A fitted model's guesses for possibly hypothetical materials (not first-principles results)

With ML-r2SCAN, we obtain for Ru in Ta at 750 K a free energy of grain boundary segregation of -0.4 eV.

With ML-r2SCAN, we obtain for the Mg impurity in Ni at T = 550 K a free energy of grain boundary segregation of -0.6 eV.

Calculations on the Ru impurity in Al at T = 400 K with ML-r2SCAN yield a free energy of grain boundary segregation of -0.5 eV.

With ML-r2SCAN, we obtain for Sn in Au at 450 K a free energy of grain boundary segregation of -0.3 eV.

With ML-r2SCAN, we obtain for the Sb impurity in Ag at T = 850 K a free energy of grain boundary segregation of -0.1 eV.

Calculations on Mo in Co at 750 K with ML-r2SCAN yield a free energy of grain boundary segregation of -0.3 eV.

Calculations on the Ru impurity in Ni at T = 850 K with ML-r2SCAN yield a free energy of grain boundary segregation of -0.2 eV.

Calculations on Zr in Pt at 900 K with ML-r2SCAN yield a free energy of grain boundary segregation of -0.1 eV.